compound	space group	theory	ideal solar cell efficiency for a 0.5 μm thick absorber with direct absorption only [%]
LaMoN3	No. 26	ML-r2SCAN shifted to the HSE06 gap	13.4
BeCa2HgTe4	No. 63	ML-r2SCAN+rVV10 shifted to the HSE06 gap	21.4
S30H34	No. 2	ML-r2SCAN+rVV10 shifted to the HSE06 gap	4.6
C4H9Cl2NO2	No. 19	ML-r2SCAN+rVV10 shifted to the HSE06 gap	0.0